Approximate values from a learned model (not simulated directly).

Ca5SnTe6 in #12, (10-1) face, from the bulk band edges | ML-r2SCAN+rVV10 | valence band maximum below the vacuum level 4.64 eV
Na(110) on a LiF(110) substrate | ML-r2SCAN+rVV10 with HSE06 band edges | φBn 4.33 eV
Zr3Hf2N in #127 | ML-r2SCAN | bulk elastic modulus 126 GPa
AgRhO2 in R-3m, B on Ag's site | ML-DD-RSH-CAM (remark: further charges may be stable) | (+1/0) thermodynamic transition level above the valence band edge 1.23 eV
GdB6/β-Ga2O3(001) interface | ML-r2SCAN with HSE06 band edges (remark: this method failed a lab check; 4f levels left out) | φBn -0.08 eV
AgBTe2 in I-42d, (110) surface, from the bulk band edges | ML-r2SCAN | valence band maximum below the vacuum level 4.88 eV
ScN(100)/MgIn2S4(100) heterojunction | ML-r2SCAN+rVV10 with HSE06 band edges | valence-band edge of ScN above that of MgIn2S4 1.84 eV
GaP in Pmn21, Si on P's site, in the growth that favours it most | ML-r2SCAN+rVV10 with HSE06 band edges (remark: further charges may be stable) | formation energy ΔEf with the Fermi level at the center of the bandgap 0.45 eV